- (101̄2) Sc₄V₂O₉ surface (P3̄c1): ML-r²SCAN estimated gap at face 0.98 eV
- CdMoF6 (R-3), (01-12) surface: ML-r2SCAN+U estimated gap at face 1.61 eV
- (102) Ba₅Zr₃F₂₂ surface (P2₁2₁2): ML-r²SCAN estimated gap at face 5.76 eV
- (100) tetragonal Y₂Ge₂O₇ surface: ML-r²SCAN estimated gap at face 3.22 eV
- (101̄1) Sr₃Mg₂Na₂P₄ surface (P3̄m1): ML-r²SCAN estimated gap at face 1.43 eV
- (101̄) PtYF₅ surface (P1̄): ML-r2SCAN+U estimated gap at face 1.52 eV
- Ga₃O₃(PO₄) (R3m), (0001) surface plane: ML-r²SCAN estimated gap at face 3.20 eV
- LaMnO3 (P63/mmc), (10-10) surface: ML-r2SCAN+U estimated gap at face 0.76 eV
- (102̄) Zr₃TiO₈ surface (P1̄): ML-r²SCAN estimated gap at face 3.25 eV
- Nd2O3 (C2/m), (010) surface: ML-r²SCAN (remark: 4f levels left out) estimated gap at face 3.27 eV
- (010) Sr₃Ga₂P₄ surface (Pnnm): ML-r2SCAN+rVV10 estimated gap at face 0.84 eV
- NaIn5S8 (F-43m), (110) surface: ML-r²SCAN estimated gap at face 0.64 eV
- Y2Zn2O5 (Pnma), (100) surface: ML-r²SCAN estimated gap at face 2.40 eV
- K4SBr2 (I4/mmm), (001) surface: ML-r2SCAN+rVV10 estimated gap at face 2.16 eV
- (0001) KNiI₃ surface (P6₃/mmc): ML-r2SCAN+U+rVV10 estimated gap at face 1.65 eV
- (101̄1) CaCN₂ surface (P6₃/mmc): ML-r²SCAN estimated gap at face 3.16 eV
- (111̄) ZnO surface (C2/c): ML-r2SCAN+U estimated gap at face 1.20 eV
- CaZnAsF (P4/nmm), (001) surface: ML-r²SCAN estimated gap at face 1.12 eV
- (010) MgP₄ surface (P2₁/c): ML-r²SCAN estimated gap at face 0.55 eV
- MnAl2O4 (Pnma), (100) surface: ML-r2SCAN+U estimated gap at face 2.59 eV
- BaMgSi (Pnma), (001) surface: ML-r²SCAN estimated gap at face 0.18 eV
- C6H8Cl2O4Pb2 (P21/c), (001) surface: ML-r2SCAN+rVV10 estimated gap at face 4.04 eV
- (111) Ba₃(CO₃)Br₄ surface (Pnma): ML-r²SCAN estimated gap at face 4.38 eV
- (100) Ca₂Zn₃SeS₄ surface (I4̄m2): ML-r²SCAN estimated gap at face 2.33 eV